Formula	Symmetry	Theory	Photon energy hν at the 1 per micron onset of direct absorption [eV]
LiCu₃F₇	P-1	ML-r²SCAN shifted to the HSE06 gap	4.64
CsAgBiBr₆	C2	ML-r²SCAN+rVV10 shifted to the HSE06 gap	1.31